crystal, symmetry, method, hole mass [m_e]
Mg2WMoO6, #1, ML-r2SCAN+U, 4.5